Approximate values from a learned model for known or invented materials (not calculations)

We ran ML-DFT (r2SCAN) on orthorhombic Ag<sub>3</sub>Co<sub>2</sub>Si in Pmm2, No. 25 and found that its colour parameter L* is 81.
We ran ML-DFT (r2SCAN) on tetragonal InPtNi in P4/nmm, No. 129 and found that its colour parameter L* is 79.
When orthorhombic Zr<sub>2</sub>SnN<sub>3</sub> in Immm, No. 71 is calculated with ML-DFT (r2SCAN), the colour parameter L* is 72.
When rhombohedral EuYB<sub>4</sub>P<sub>2</sub>Ru in R3, No. 146 is calculated with ML-DFT (r2SCAN), the colour parameter L* is 70.
When tetragonal Cu<sub>4</sub>SrCaGe<sub>4</sub> in P4/mmm, No. 123 is calculated with ML-DFT (r2SCAN), the colour parameter L* is 69.
We ran ML-DFT (r2SCAN) on Sr2IrAl3 in P63/mmc and found that its colour parameter L* is 76.
When Ca2Mg4GaAl3 in P-4m2 is calculated with ML-DFT (r2SCAN), the colour parameter L* is 82.
When IrTlZnGa in F-43m is calculated with ML-DFT (r2SCAN), the colour parameter L* is 74.
We ran ML-DFT (r2SCAN) on triclinic Rh<sub>2</sub>Mo<sub>6</sub>V<sub>9</sub>Zr<sub>3</sub>Mg<sub>3</sub>Sr in P1, No. 1 and found that its colour parameter L* is 81.
We ran ML-DFT (r2SCAN) on Ti7Co2Pt2 in Imm2 and found that its colour parameter L* is 78.
When Ga4MnY5 in #123 is calculated with ML-DFT (r2SCAN), the colour parameter L* is 80.
We ran ML-DFT (r2SCAN) on monoclinic Ru<sub>3</sub>AgTi in Cm, No. 8 and found that its colour parameter L* is 85.
When monoclinic TiPIrO<sub>2</sub> in C2/c, No. 15 is calculated with ML-DFT (r2SCAN), the colour parameter L* is 68.
When W2Pt3Si in P63/mmc is calculated with ML-DFT (r2SCAN), the colour parameter L* is 79.
We ran ML-DFT (r2SCAN) on tetragonal Zn<sub>3</sub>InBa<sub>2</sub>Ge<sub>4</sub> in P-4m2, No. 115 and found that its colour parameter L* is 78.
We ran ML-DFT (r2SCAN) on HfGeRh4 in F-43m and found that its colour parameter L* is 83.